Properties predicted by machine learning for possibly hypothetical materials:

- HfGa3/InGaP2(001) Schottky junction: ML-r2SCAN with HSE06 band edges (remark: this method failed a lab check) n-type barrier height 0.8 eV
- cubic Sr6ZrO8 (space group Fm-3m, #225), (111) surface: ML-DFT-r2SCAN surface energy γ 1.3 J/m2